These notes report only estimates from a machine-learned model of what the named methods would give, not calculations or measurements. Some random noise has been added.

System: Au on Ge's site next to C on Ge's site in diamond-cubic Ge (Fd-3m); functional: ML-estimated HSE06 hybrid DFT; pair binding energy (positive = bound) for neutral defects: 0.40 eV.
The ML-estimated HSE06 hybrid DFT value of the pairing energy (neutral defects, positive = bound) for a Sb–C defect pair (Sb$_{\mathrm{Ge}}$–C$_{\mathrm{i}}$) in diamond-cubic germanium is 0.7 eV.
Density functional theory with ML-estimated HSE06 hybrid DFT puts the pair binding energy (neutral defects, positive = bound) for the (Pt<sub>i</sub> + B<sub>Ge</sub>) complex in diamond-cubic Ge at about 0.50 eV.
What does ML-estimated HSE06 hybrid DFT give for the interstitial binding energy (relative to the existing neutral cluster and a distant neutral interstitial, positive if bound) of the defect in diamond-cubic germanium (Fd-3m) made by adding one Cu atom in an interstitial position to a vacancy decorated with four Be on adjacent substitutional sites? 1.8 eV.
Based on ML-estimated HSE06 hybrid DFT, the pair binding energy (neutral pair from neutral constituents, energy cost of separating the pair) for the sodium–gold complex (Na_{Si}–Auᵢ) in diamond cubic silicon is estimated at about 3.4 eV.
ML-estimated HSE06 hybrid DFT predicts the neutral-interstitial binding energy for the complex formed when an interstitial Cr atom joins the vacancy-dopant cluster SeV in diamond cubic silicon (#227) to be 2.9 eV.
For a system consisting of Nb_i–Zn_i in zinc-blende SiGe (F-43m, an ordered alloy), the ML-estimated HSE06 hybrid DFT complex binding energy for neutral pair from neutral constituents (positive means attraction) is 0.9 eV.
According to ML-estimated HSE06 hybrid DFT, the E_b for neutral pair from neutral constituents (positive = bound) for interstitial Ni next to interstitial Ta in zinc-blende SiGe (F-43m, an ordered alloy) equals 1.1 eV.
For a system consisting of the Ca–Sn complex (Ca<sub>Si</sub>–Sn<sub>Si</sub>) in diamond cubic Si (Fd-3m, cubic), the ML-estimated HSE06 hybrid DFT pair binding energy (positive means attraction) for neutral pair from neutral constituents is 0.25 eV.
Entry for the Fe-C pair (Fe_Ge–Cᵢ) in Ge: ML-estimated HSE06 hybrid DFT binding energy (positive means attraction) for neutral defects = 2.3 eV.
Applied to a beryllium–sodium defect pair (Be_{Ge}–Na_{i}) in zinc blende SiGe (an ordered alloy), ML-estimated HSE06 hybrid DFT gives the binding energy for neutral pair from neutral constituents (isolated defects minus complex) as about 1.7 eV.
For a Bi–Sc defect pair (BiGe–ScGe) in zinc-blende SiGe (ordered mixed crystal), ML-estimated HSE06 hybrid DFT gives the binding energy Eb (neutral pair from neutral constituents, energy cost of separating the pair) as about 1.1 eV.
